Estimates from a network trained on simulations for real and hypothetical materials.

According to ML-r2SCAN with HSE06 band edges, Se on Cs's site in CsTlSe2 (space group C2/c) (in the growth that favours it most) (remark: further charges may be stable) has an E_form (E_F at midgap) of 1.02 eV.

According to an ML model of the study of a defect (r2SCAN, against HSE06's band edges), a Mg_Y center in cubic InY₃As₄ (space group P4̄3m) (remark: further charges may be stable) has a defect formation energy (DFE) with E_F at the center of the band gap, under defect-favoring growth conditions of 0.72 eV.

At the ML-r2SCAN with HSE06 band edges level, a Zrᵢ center in orthorhombic ZnZrO₃ (space group Pnma) (in the growth regime where the defect forms most readily) (remark: further charges may be stable) shows an E_form (E_F at midgap) of 2.02 eV.

According to ML-r2SCAN with HSE06 band edges, a Znᵢ center in monoclinic CaLa₃ZnBi₅O₁₄ (space group P2₁/c) (in the growth regime where the defect forms most readily) (remark: further charges may be stable) has an E_form (E_F at midgap) of 1.40 eV.

According to ML-r2SCAN with HSE06 band edges, a Vac_O center in trigonal CdZn₄O₅ (space group P3m1) (in the growth regime where the defect forms most readily) (remark: further charges may be stable) has an E_form (E_F at midgap) of -0.02 eV.

At the ML-r2SCAN with HSE06 band edges level, a Vac_Ga center in monoclinic Ag₂Ga₂SeS₃ (space group C2) (in the growth regime where the defect forms most readily) (remark: further charges may be stable) shows an E_form (E_F at midgap) of 2.30 eV.

At the ML-r2SCAN+rVV10 with HSE06 band edges level, a Te_Cd center in cubic CdTe (space group F4̄3m) (in the growth regime where the defect forms most readily) (remark: further charges may be stable) shows an E_form (E_F at midgap) of 1.50 eV.

According to an ML model of the study of a defect (r2SCAN, against HSE06's band edges), a Mn_Sn center in monoclinic SrSnAs₂ (space group P2₁/c) (remark: further charges may be stable) has a defect formation energy (DFE) with E_F at the center of the band gap, under defect-favoring growth conditions of 0.80 eV.